# Output of a DFT surrogate for materials that may not exist (not simulated directly)

ML-r²SCAN+rVV10 predicts that InGaP2Se6S2 in P2/c has a spacing of the two lowest CBs of 0.05 eV. ML-r²SCAN, of the electrons alone, at long wavelengths predicts that LaTl2BiS4 in Cc, no. 9 has a linear birefringence of 0.133. ML-DFT-r2SCAN gives B6As2P3Te in C2/m a σ_abs/V for a small spherical nanoparticle in water at λ = 400–700 nm of 7.35 μm²/μm³. ML-HSE06 + SOC gives CdTe/Hg0.625Cd0.375Se0.25Te0.75 on CdTe(001) a predicted Eg(CdTe) of 1.26 eV.